formula & space group & theory & energy of formation [eV/atom] \\
\hline
Sn$_{13}$CrTe$_6$Se$_6$S$_3$ & P2/m, no. 10 & ML-r2SCAN+rVV10 & -0.37 \\
Y9InCu6IrPd3 & P1 & ML-r2SCAN & -0.52 \\
HfVMg2 & P4/mmm & ML-r2SCAN & 0.09 \\
LiCaMgAl4Co & P-4m2 & ML-r2SCAN+rVV10 & -0.19 \\